Estimates from a network trained on simulations for possibly hypothetical materials (not simulated directly).

With ML-r²SCAN, we obtain for YLuCuSe2S [Cmcm, orthorhombic] a cohesion energy of 5.1 eV/atom.
Calculations on Li3Ag2Ga4 [Cm, monoclinic] with ML-r²SCAN yield a cohesion energy of 2.6 eV/atom.
With ML-r²SCAN+rVV10, we obtain for BaLi2SiS4 [Ama2, orthorhombic] a cohesion energy of 4.4 eV/atom.
With ML-r²SCAN, we obtain for Mn6GaSi3Os9 [P6_3/mmc, hexagonal] a cohesion energy of 6.0 eV/atom.